SnGa2In8 in P-31m, trigonal
functional: ML-DFT-r2SCAN
unscreened plasma energy of the conduction electrons: 8.47 eV